crystal & theory & remark & Φ_Bn [eV] \\
\hline
1L PtSe₂ on a RuAl(110) electrode & ML-r2SCAN+rVV10 with HSE06 band edges & this method failed a lab check & 1.11 \\
1L h-BN on a ZrSiSe electrode & ML-r2SCAN+rVV10 with HSE06 band edges & this method failed a lab check & 3.78 \\
1L GaSe on a Sn(100) electrode & ML-r2SCAN+rVV10 with HSE06 band edges & this method failed a lab check & 0.86 \\
monolayer ZrSe3 on Cu3Au(111) & ML-r2SCAN+rVV10 with HSE06 band edges & this method failed a lab check & 0.27 \\
1L Bi₂Se₃ on an Ag(100) electrode & ML-r2SCAN+rVV10 with HSE06 band edges & this method failed a lab check & -0.89 \\
1L GaSe on an As(01-12) electrode & ML-r2SCAN+rVV10 with HSE06 band edges & this method failed a lab check & 1.06 \\
1L MoSSe (S side down) on a Cd(10-10) electrode & ML-r2SCAN+rVV10 with HSE06 band edges & this method failed a lab check & 0.27 \\
1L WS₂ on a Ti₃C₂Cl₂ electrode & ML-r2SCAN+rVV10 with HSE06 band edges & this method failed a lab check & 0.83 \\